Estimated by a model fitted to DFT

| compound | functional | remark | result |
|---|---|---|---|
| Im-3m Nb(110) on Pm-3m TmIn3(111) | ML-r2SCAN+rVV10 | - | work of separation per unit area 2.9 J/m^2 |
| Tb(10-11) grown on LiZn(110) | ML-r2SCAN+rVV10 | - | work of separation per unit area 1.9 J/m^2 |
| MoP2(010) grown on Na2PtO2(011) | ML-r2SCAN+rVV10 | this method failed a lab check: work of separation | work of separation per unit area 0.7 J/m^2 |
| Co(0001) coating on Sn-terminated Zr2SnC(0001) | ML-r2SCAN+rVV10 | this method has passed no lab check, and failed one on pairs that react | interface separation energy 3.3 J/m^2 |